ML estimates for known or invented materials (not simulated directly)

When K3CeU2Se6 (C2/m) is calculated with ML-r²SCAN+rVV10, the conduction-band effective mass is 0.5 m₀.
We ran ML-r²SCAN+U on Mn4Si5O15 (P-1) and found that its conduction-band effective mass is 12 m₀.
When Mg2CrH8 (I-4m2) is calculated with ML-r2SCAN, the conduction-band effective mass is 1.1 m₀.
When Sm3AgGeS7 (P63) is calculated with ML-r2SCAN, the conduction-band effective mass is 0.9 m₀.
When RbBe2AlF8 (R3) is calculated with ML-r2SCAN, the conduction-band effective mass is 0.6 m₀.
When C2H2BrN3 (P21/c) is calculated with ML-r²SCAN+rVV10, the conduction-band effective mass is 5 m₀.
When LiCaAlH6 (F-43m) is calculated with ML-r2SCAN, the conduction-band effective mass is 0.4 m₀.
When C5H11GdO8 (P21/m) is calculated with ML-r²SCAN+rVV10, the conduction-band effective mass is 17 m₀.
We ran ML-r²SCAN+rVV10 on Cs3KZrTe3S (Fd-3m) and found that its conduction-band effective mass is 1.2 m₀.
We ran ML-r2SCAN on LiYH4 (P21/m) and found that its conduction-band effective mass is 0.7 m₀.
We ran ML-r²SCAN+rVV10 on Cs2MgGa4GeSe14 (P-1) and found that its conduction-band effective mass is 1.2 m₀.
We ran ML-r²SCAN+rVV10 on K2CaMgP2 (P-4m2) and found that its conduction-band effective mass is 0.3 m₀.
We ran ML-r2SCAN on CsIn(SO4)2 (C2/m) and found that its conduction-band effective mass is 0.7 m₀.
We ran ML-r²SCAN+rVV10 on (S8)3(AsI3) (R3m) and found that its conduction-band effective mass is 2.3 m₀.
We ran ML-r2SCAN on Ag2Cr2SbS6 (C2/m) and found that its conduction-band effective mass is 2.2 m₀.
When Ca5Se4Te (Immm) is calculated with ML-r²SCAN+rVV10, the conduction-band effective mass is 0.4 m₀.
We ran ML-r²SCAN+rVV10 on Rb2UKS4 (P2/m) and found that its conduction-band effective mass is 8 m₀.
We ran ML-r²SCAN+U on Cs2ZnMnF6 (Fm-3m) and found that its conduction-band effective mass is 0.5 m₀.
When K3PtIn3O8 (R-3m) is calculated with ML-r2SCAN, the conduction-band effective mass is 0.6 m₀.
We ran ML-r²SCAN+U on Ce2Nb2Zn4Ni2Cl2O13 (Cc) and found that its conduction-band effective mass is 2.6 m₀.
When Rb5Y2Si4O13F (P21/m) is calculated with ML-r2SCAN, the conduction-band effective mass is 0.5 m₀.
We ran ML-r²SCAN+U on TiSbO4 (P21/c) and found that its conduction-band effective mass is 1.5 m₀.
We ran ML-r²SCAN+rVV10 on LaMnInTe3 (Cmcm) and found that its conduction-band effective mass is 2.2 m₀.
We ran ML-r²SCAN+U+rVV10 on FrTlMoCl6 (P312) and found that its conduction-band effective mass is 7 m₀.
We ran ML-r2SCAN on BaCaZnF6 (P21/c) and found that its conduction-band effective mass is 0.6 m₀.
We ran ML-r²SCAN+rVV10 on C23H13NO2 (P21/m) and found that its conduction-band effective mass is 5 m₀.
When H14C10S3N7 (Imm2) is calculated with ML-r²SCAN+rVV10, the conduction-band effective mass is 6 m₀.
We ran ML-HSE06 with spin-orbit coupling where it matters, over all directions on BeAl2Si2GeAs6 (P42nm) and found that its conduction-band effective mass is 0.3 m₀.
When Cs2Cd2Si2PoO10 (P21/m) is calculated with ML-r2SCAN, the conduction-band effective mass is 0.8 m₀.
We ran ML-r²SCAN+rVV10 on AcP (R-3m) and found that its conduction-band effective mass is 0.26 m₀.
When AgNiFeSnO5 (Cmc21) is calculated with ML-r²SCAN+U+rVV10, the conduction-band effective mass is 0.5 m₀.
We ran ML-r²SCAN+rVV10 on FeY7F12 (R-3) and found that its conduction-band effective mass is 6 m₀.